Surrogate-model predictions for materials that may not exist (not calculations):

| Compound | Space group | Case | Functional | Remark | Result |
|---|---|---|---|---|---|
| ZrTiNi2Au2In2 | P-4m2 | - | ML-r2SCAN | - | ħω_p 3.67 eV |
| Ag2NaCs3As2 | #6 | - | ML-r²SCAN+rVV10 | - | hole effective mass 2.38 m_e |
| Lu5Si3 on top of AlN(0001) | - | - | ML-r2SCAN | - | interface energy E_int 1.62 J/m2 |
| Na5SnAs3 | P21/c | neutral Sn vacancy, Sn-rich | ML-r2SCAN | - | E_f 2.08 eV |
| a-GeAsSbS (atomic ratio Ge:As:Sb:S = 27:24:10:39) | - | - | ML-r²SCAN+D3 | a learned potential made the glass | E_form -0.09 eV/atom |
| BeLa3SbS7 | #173 | at 300 K | ML-r2SCAN | - | lattice contribution to thermal conductivity in the isotopically pure limit 1.17 W/m-K |
| DyCl3(010) [Cmcm] on As2Te3(201) [C2/m] | - | - | ML-r²SCAN+rVV10 with HSE06 band edges | 4f levels left out | VBM of the film relative to the substrate -3.44 eV |
| ScVWO7 | R-3m | - | ML-DD-r²SCANH with spin-orbit coupling | - | predicted VBM–CBM gap 5.50 eV |